Properties predicted by machine learning for materials that may not exist.

[an ML model of a dielectric-dependent hybrid + SOC] β-AlIn0.5Ga0.5O3/β-Al0.75Ga1.25O3 on β-Al0.75In0.25GaO3(010) (remark: this method failed a lab check): ΔEv (β-AlIn₀.₅Ga₀.₅O₃ relative to β-Al₀.₇₅Ga₁.₂₅O₃) = -0.07 eV
[an ML model of a dielectric-dependent hybrid + SOC] SrSn₀.₅Ti₀.₅O₃/AgTaO₃ heterojunction grown on NaNbO₃(001) (remark: this method failed a lab check): ΔEv (SrSn₀.₅Ti₀.₅O₃ relative to AgTaO₃) = -1.05 eV
[an ML model of a dielectric-dependent hybrid + SOC] K₀.₅Ag₀.₅NbO₃/K₀.₅Na₀.₅NbO₃ heterojunction grown on NaNbO₃(001) (remark: this method failed a lab check): ΔEv (K₀.₅Ag₀.₅NbO₃ relative to K₀.₅Na₀.₅NbO₃) = 0.58 eV
[an ML model of a dielectric-dependent hybrid + SOC] β-(Al₀.₂₅Ga₀.₇₅)₂O₃/β-(Al₀.₆₂₅Ga₀.₃₇₅)₂O₃ heterojunction grown on β-Ga₂O₃(001) (remark: this method failed a lab check): ΔEv (β-Al₀.₅Ga₁.₅O₃ relative to β-Al₁.₂₅Ga₀.₇₅O₃) = 0.21 eV
[an ML model of a dielectric-dependent hybrid + SOC] LaInO₃/PbHf₀.₂₅Ti₀.₇₅O₃ heterojunction grown on Ba₀.₅Pb₀.₅TiO₃(001) (remark: this method failed a lab check): ΔEv (LaInO₃ relative to PbHf₀.₂₅Ti₀.₇₅O₃) = -0.80 eV
[an ML model of a dielectric-dependent hybrid + SOC] β-AlGaO₃/β-(Al₀.₃₇₅Ga₀.₆₂₅)₂O₃ heterojunction grown on β-Al₀.₅Ga₁.₅O₃(−201) (remark: this method failed a lab check): ΔEv (β-AlGaO₃ relative to β-Al₀.₇₅Ga₁.₂₅O₃) = -0.07 eV
[an ML model of a dielectric-dependent hybrid + SOC] β-Al1.5In0.25Ga0.25O3/β-AlIn0.25Ga0.75O3 on β-Ga2O3(001) (remark: this method failed a lab check): ΔEv (β-Al₁.₅In₀.₂₅Ga₀.₂₅O₃ relative to β-AlIn₀.₂₅Ga₀.₇₅O₃) = -0.15 eV
[an ML model of a dielectric-dependent hybrid + SOC] LaAl₀.₅Y₀.₅O₃/PbSnO₃ heterojunction grown on KSbO₃(001) (remark: this method failed a lab check): ΔEv (LaAl₀.₅Y₀.₅O₃ relative to PbSnO₃) = -0.58 eV
[an ML model of a dielectric-dependent hybrid + SOC] SrHf₀.₇₅Ti₀.₂₅O₃/SrZr₀.₅Hf₀.₅O₃ heterojunction grown on PbHfO₃(001) (remark: this method failed a lab check): ΔEv (SrHf₀.₇₅Ti₀.₂₅O₃ relative to SrZr₀.₅Hf₀.₅O₃) = 0.28 eV
[an ML model of a dielectric-dependent hybrid + SOC] PbTiO3/YSc0.25In0.75O3 on SrZr0.25Ti0.75O3(001) (remark: this method failed a lab check): ΔEv (PbTiO₃ relative to YSc₀.₂₅In₀.₇₅O₃) = 1.09 eV
[an ML model of a dielectric-dependent hybrid + SOC] Sr₀.₅Pb₀.₅Zr₀.₇₅Hf₀.₂₅O₃/PbSn₀.₅Ti₀.₅O₃ heterojunction grown on GdScO₃(001) (remark: this method failed a lab check): ΔEv (Sr₀.₅Pb₀.₅Zr₀.₇₅Hf₀.₂₅O₃ relative to PbSn₀.₅Ti₀.₅O₃) = 0.16 eV
[an ML model of a dielectric-dependent hybrid + SOC] β-(In₀.₂₅Ga₀.₇₅)₂O₃/β-(In₀.₁₂₅Ga₀.₈₇₅)₂O₃ heterojunction grown on β-Al₀.₇₅In₀.₂₅GaO₃(010) (remark: this method failed a lab check): ΔEv (β-In₀.₅Ga₁.₅O₃ relative to β-In₀.₂₅Ga₁.₇₅O₃) = 0.08 eV
[an ML model of a dielectric-dependent hybrid + SOC] La₀.₅Y₀.₅Al₀.₅Sc₀.₅O₃/K₀.₅Na₀.₅SbO₃ heterojunction grown on Sr₀.₅Ca₀.₅Zr₀.₇₅Ti₀.₂₅O₃(001) (remark: this method failed a lab check): ΔEv (La₀.₅Y₀.₅Al₀.₅Sc₀.₅O₃ relative to K₀.₅Na₀.₅SbO₃) = 0.40 eV
[an ML model of a dielectric-dependent hybrid + SOC] β-Al₀.₂₅In₀.₅Ga₁.₂₅O₃/β-(Al₀.₃₇₅Ga₀.₆₂₅)₂O₃ heterojunction grown on β-Al₀.₅In₀.₂₅Ga₁.₂₅O₃(010) (remark: this method failed a lab check): ΔEv (β-Al₀.₂₅In₀.₅Ga₁.₂₅O₃ relative to β-Al₀.₇₅Ga₁.₂₅O₃) = 0.11 eV
[an ML model of a dielectric-dependent hybrid + SOC] SrTiO3/PbSnO3 on SrTiO3(001) (remark: this method failed a lab check): ΔEv (SrTiO₃ relative to PbSnO₃) = -0.31 eV
[an ML model of a dielectric-dependent hybrid + SOC] β-Al1.25Ga0.75O3/β-Al1.5In0.25Ga0.25O3 on β-AlIn0.25Ga0.75O3(−201) (remark: this method failed a lab check): ΔEv (β-Al₁.₂₅Ga₀.₇₅O₃ relative to β-Al₁.₅In₀.₂₅Ga₀.₂₅O₃) = -0.12 eV
[an ML model of a dielectric-dependent hybrid + SOC] β-Al₀.₂₅In₀.₅Ga₁.₂₅O₃/β-Al₁.₅In₀.₂₅Ga₀.₂₅O₃ heterojunction grown on β-Ga₂O₃(001) (remark: this method failed a lab check): ΔEv (β-Al₀.₂₅In₀.₅Ga₁.₂₅O₃ relative to β-Al₁.₅In₀.₂₅Ga₀.₂₅O₃) = 0.48 eV
[an ML model of a dielectric-dependent hybrid + SOC] β-AlIn0.25Ga0.75O3/β-In0.25Ga1.75O3 on β-Al1.5In0.25Ga0.25O3(−201) (remark: this method failed a lab check): ΔEv (β-AlIn₀.₂₅Ga₀.₇₅O₃ relative to β-In₀.₂₅Ga₁.₇₅O₃) = -0.22 eV
[an ML model of a dielectric-dependent hybrid + SOC] Sr0.5Ca0.5TiO3/SrTiO3 on KTaO3(001) (remark: this method failed a lab check): ΔEv (Sr₀.₅Ca₀.₅TiO₃ relative to SrTiO₃) = -0.08 eV
[an ML model of a dielectric-dependent hybrid + SOC] Ca₀.₅Pb₀.₅TiO₃/KNbO₃ heterojunction grown on SrTiO₃(001) (remark: this method failed a lab check): ΔEv (Ca₀.₅Pb₀.₅TiO₃ relative to KNbO₃) = 1.38 eV
[an ML model of a dielectric-dependent hybrid + SOC] YScO₃/Ba₀.₅Pb₀.₅SnO₃ heterojunction grown on SrTiO₃(001) (remark: this method failed a lab check): ΔEv (YScO₃ relative to Ba₀.₅Pb₀.₅SnO₃) = -0.12 eV
[an ML model of a dielectric-dependent hybrid + SOC] SrHfO₃/Ba₀.₅Sr₀.₅TiO₃ heterojunction grown on BaTiO₃(001) (remark: this method failed a lab check): ΔEv (SrHfO₃ relative to Ba₀.₅Sr₀.₅TiO₃) = -0.81 eV
[an ML model of a dielectric-dependent hybrid + SOC] β-Al0.5In0.5GaO3/β-AlGaO3 on β-Ga2O3(−201) (remark: this method failed a lab check): ΔEv (β-Al₀.₅In₀.₅GaO₃ relative to β-AlGaO₃) = 0.58 eV
[an ML model of a dielectric-dependent hybrid + SOC] Sr₀.₅Pb₀.₅Zr₀.₇₅Hf₀.₂₅O₃/CaZrO₃ heterojunction grown on LaAl₀.₂₅In₀.₇₅O₃(001) (remark: this method failed a lab check): ΔEv (Sr₀.₅Pb₀.₅Zr₀.₇₅Hf₀.₂₅O₃ relative to CaZrO₃) = 1.19 eV
[an ML model of a dielectric-dependent hybrid + SOC] β-Al₀.₂₅In₀.₂₅Ga₁.₅O₃/β-Al₀.₅In₀.₅GaO₃ heterojunction grown on β-AlGaO₃(001) (remark: this method failed a lab check): ΔEv (β-Al₀.₂₅In₀.₂₅Ga₁.₅O₃ relative to β-Al₀.₅In₀.₅GaO₃) = -0.24 eV
[an ML model of a dielectric-dependent hybrid + SOC] β-AlIn₀.₂₅Ga₀.₇₅O₃/β-Al₁.₂₅In₀.₅Ga₀.₂₅O₃ heterojunction grown on β-Al₀.₅Ga₁.₅O₃(001) (remark: this method failed a lab check): ΔEv (β-AlIn₀.₂₅Ga₀.₇₅O₃ relative to β-Al₁.₂₅In₀.₅Ga₀.₂₅O₃) = -0.08 eV
[an ML model of a dielectric-dependent hybrid + SOC] La₀.₅Bi₀.₅Al₀.₇₅Sc₀.₂₅O₃/PbZr₀.₇₅Sn₀.₂₅O₃ heterojunction grown on Ba₀.₅Pb₀.₅Hf₀.₂₅Ti₀.₇₅O₃(001) (remark: this method failed a lab check): ΔEv (La₀.₅Bi₀.₅Al₀.₇₅Sc₀.₂₅O₃ relative to PbZr₀.₇₅Sn₀.₂₅O₃) = -0.45 eV
[an ML model of a dielectric-dependent hybrid + SOC] PbZrO₃/Ba₀.₅Sr₀.₅ZrO₃ heterojunction grown on Ba₀.₅Sr₀.₅Zr₀.₇₅Sn₀.₂₅O₃(001) (remark: this method failed a lab check): ΔEv (PbZrO₃ relative to Ba₀.₅Sr₀.₅ZrO₃) = 1.14 eV
[an ML model of a dielectric-dependent hybrid + SOC] KNbO3/PbHf0.5Ti0.5O3 on YLuO3(001) (remark: this method failed a lab check): ΔEv (KNbO₃ relative to PbHf₀.₅Ti₀.₅O₃) = -0.69 eV
[an ML model of a dielectric-dependent hybrid + SOC] Sr0.5Pb0.5GeO3/NaSbO3 on NaTa0.75Nb0.25O3(001) (remark: this method failed a lab check): ΔEv (Sr₀.₅Pb₀.₅GeO₃ relative to NaSbO₃) = 1.73 eV
[an ML model of a dielectric-dependent hybrid + SOC] β-In0.25Ga1.75O3/β-Al0.75Ga1.25O3 on β-Al0.5Ga1.5O3(−201) (remark: this method failed a lab check): ΔEv (β-In₀.₂₅Ga₁.₇₅O₃ relative to β-Al₀.₇₅Ga₁.₂₅O₃) = 0.29 eV
[an ML model of a dielectric-dependent hybrid + SOC] β-(Al₀.₆₂₅Ga₀.₃₇₅)₂O₃/β-Ga₂O₃ heterojunction grown on β-AlIn₀.₅Ga₀.₅O₃(001) (remark: this method failed a lab check): ΔEv (β-Al₁.₂₅Ga₀.₇₅O₃ relative to β-Ga₂O₃) = -0.18 eV